# A fitted model's guesses for possibly hypothetical materials

| formula | space group | case | method | remark | result |
|---|---|---|---|---|---|
| ZnSnP₂ | I4̄2d | zinc diffusing interstitially, ion charge: 2, path: the easiest | ML-r2SCAN+rVV10 on a learned potential's paths | - | migration barrier 0.6 eV |
| Ba₄NbInMoSeO₁₂ | R3 | (022̄1) slab, from the bulk band edges | ML-r2SCAN | - | ionization potential (IP) 4.3 eV |
| TiCu/zinc sulfide (001) metal-semiconductor junction | - | - | ML-r2SCAN with HSE06 band edges | this method failed a lab check | n-type SBH 1.0 eV |
| KPbB₅O₉ | P2₁/c | Ba_K | ML-DD-RSH-CAM | further charges may be stable | (1+/0) CTL above the VBM 6.1 eV |
| ordered Mg₀.₅Cd₀.₅SnAs₂ | I4̄ | - | ML-r2SCAN | - | high-frequency dielectric constant ε_∞ (r2SCAN) 12 |
| CaSO4 | Cmcm | at 300 K | ML-r2SCAN | - | isotopically pure lattice thermal conductivity 6 W/(m·K) |
| bilayer SnI2 | - | - | ML-r2SCAN+rVV10 | this method failed a lab check | interlayer separation energy 0.19 J m⁻² |
| BiRhSeS₂ | P1̄ | Biᵢ, in the growth regime where the defect forms most readily | ML-r2SCAN with HSE06 band edges | further charges may be stable | formation energy (E_F = E_g/2) 2.5 eV |
| TiPt3 on ZnO(000-1) | - | - | ML-r2SCAN with HSE06 band edges | this method failed a lab check | n-type SBH 0.6 eV |
| ZrGa2 on ZnO(0001) | - | - | ML-r2SCAN with HSE06 band edges | this method failed a lab check | n-type SBH -1.0 eV |
| Y₆SO₁₂ | P2₁/c | - | ML-r2SCAN | - | ε_s 15 |
| tantalum trialuminide/germanium(111) metal-semiconductor junction | - | - | ML-r2SCAN | - | interfacial energy σ 1.2 J m⁻² |